Estimated by a model fitted to DFT

ML-estimated r²SCAN+rVV10 predicts that RuAl(110) on Ta2O5(100) (B-type pentoxide structure) (remark: this method failed a lab check: a work of adhesion's change between two substrates) has a work of separation of 1.5 J/m². ML-estimated r²SCAN+rVV10 gives R-3 Mo3Te4(11-20) on Fd-3m ZnAl2S4(110) (remark: this method failed a lab check: work of separation) a work of separation of 0.4 J/m². ML-estimated r²SCAN+rVV10 gives the pentamolybdenum trisilicide (100) (I4/mcm)/silver(110) (Fm-3m) interface a work of separation of 2.6 J/m². ML-estimated r²SCAN+rVV10 gives the tantalum carbide (100) (Fm-3m)/SiC<sub>2</sub>N<sub>4</sub>(100) (Pn-3m) interface (remark: this method failed a lab check: work of separation) a work of separation of 1.2 J/m². ML-estimated r²SCAN+rVV10 predicts that the Nb<sub>3</sub>B<sub>2</sub>(111) (P4/mbm)/lanthanum oxide (0001) (P-3m1) interface (remark: this method failed a lab check: work of separation) has a work of separation of 1.8 J/m². ML-estimated r²SCAN+rVV10 predicts that Pmmn Ag3Sn(100) on I41/amd MoB(001) has a work of separation of 2.3 J/m². ML-estimated r²SCAN+rVV10 gives the Ti<sub>4</sub>O<sub>5</sub>(001) (I4/m)/potassium hexachloroplatinate (100) (Fm-3m) interface (remark: this method failed a lab check: work of separation) a work of separation of 1.5 J/m². ML-estimated r²SCAN+rVV10 gives the NdZn(100) (Pm-3m)/CsS(011) (Immm) interface (remark: this method failed a lab check: work of separation) a work of separation of 1.3 J/m². ML-estimated r²SCAN+rVV10 gives P6/mmm La10Si8O3(10-10) on I-42d CuBSe2(110) (remark: this method failed a lab check: work of separation) a work of separation of 1.1 J/m². ML-estimated r²SCAN+rVV10 gives the Sc<sub>5</sub>Ge<sub>3</sub>(0001) (P6<sub>3</sub>/mcm)/digallium pentatelluride (100) (I4/m) interface (remark: this method failed a lab check: work of separation) a work of separation of 2.5 J/m². ML-estimated r²SCAN+rVV10 predicts that the interface between cobalt aluminide (110) and ruthenium diboride (110) (remark: this method has passed no lab check, and failed one on pairs that react) has a work of separation of 4.2 J/m². ML-estimated r²SCAN+rVV10 gives the niobium(110) (Im-3m)/AuSn(10-11) (P6<sub>3</sub>/mmc) interface a work of separation of 2.9 J/m².